Every entry in this file is a machine-learned estimate of what the listed functional would return, not a calculated or measured result. Some random noise has been added.

ML-HSE06 | the defect in Si made by adding interstitial Zr to the Ga3V cluster | interstitial trapping energy (energy before capture minus energy after, neutral charge states throughout) | about 1.6 eV
Here the pair binding energy (neutral charge states, negative if unbound) for an extra Sc atom between lattice sites paired with Pd on a host lattice site at nearest-neighbour distance in silicon is given by ML-HSE06 as 2.0 eV.
Here the complex binding energy (sum of the two neutral formation energies minus that of the neutral pair) for the first-neighbour pair formed by a single Na interstitial and Zn substituting for Si in silicon is given by ML-HSE06 as 1.9 eV.
For the interstitial detachment energy (cost of moving the added interstitial far from the cluster, all species neutral) for the defect in silicon made by adding a single Co interstitial to the vacancy-dopant cluster Te3V, the ML-HSE06 value is 1.8 eV.
The predicted pair stabilization energy (energy saved by combining two neutral defects into a neutral complex) for the first-neighbour pair formed by a single Ni atom replacing Ge and Al substituting for Ge in SiGe (F-43m), using ML-HSE06, is 0.2 eV.
For the binding energy of the added interstitial for one Co atom in an interstitial position attached to a vacant site bordered by two Sb in substitutional positions in silicon (remark: all defects neutral), the ML-HSE06 value is 2.96 eV.
Note on a pair of adjacent defects in SiGe comprising a vacancy on the Si sublattice and one Re atom in place of a host Si atom: binding energy (energy released when two neutral defects form a neutral pair) with ML-HSE06 is 0.6 eV.
The binding energy (neutral pair relative to its separate neutral parts, positive if bound) that ML-HSE06 assigns to the C-on-Ge substitution and a single H interstitial side by side in Ge is 1.3 eV.
Method: ML-HSE06; property: pairing energy (isolated neutral defects minus neutral pair, positive if bound); structure: a pair of adjacent defects in SiGe comprising the Li-on-Ge substitution and substitutional In on the Ge site; value: 1.5 eV.
For a system consisting of an interstitial Co atom and the B interstitial side by side in germanium, the ML-HSE06 pairing energy (isolated neutral defects minus neutral pair, positive if bound) is about 2.18 eV.
Evaluating the attachment energy (one extra neutral interstitial joining a neutral cluster, positive if bound) for an extra Cl atom between lattice sites bound to a vacancy whose nearest neighbours include two Mg in Ge (Fd-3m) with ML-HSE06 gives 3.2 eV.
In the ML-HSE06 description of the C_i defect and substitutional Bi on the Si site in adjacent positions in the SiGe, ordered as zinc blende (the real alloy is random) lattice, the binding energy (cost of moving the two defects far apart, all species neutral) is 0.74 eV.
Estimated binding energy (neutral pair relative to its separate neutral parts, positive if bound) for the W interstitial directly beside a single Te atom replacing Ge in Ge (Fd-3m) (ML-HSE06): 0.2 eV.
For a system consisting of the 1NN complex of an interstitial Ru atom with a substitutional S atom in Si, the ML-HSE06 pair binding energy (neutral charge states, negative if unbound) is 1.23 eV.
Turning to the first-neighbour pair formed by one Nb atom in an interstitial position and a single N atom replacing Si in SiGe, ordered as zinc blende (the real alloy is random), the ML-HSE06 association energy (energy released on pairing, with all species neutral) amounts to 2.3 eV.
Modelling the Sb-on-Si substitution immediately neighbouring N at a site normally held by Ge in SiGe (remark: all defects neutral) with ML-HSE06, one finds that the defect-pair binding energy is 1.8 eV.
For reference, the ML-HSE06 binding energy (neutral pair relative to its separate neutral parts, positive if bound) for the Fe_Si substitutional defect next to the Mg_Si substitutional defect in SiGe (F-43m) is 0.5 eV.
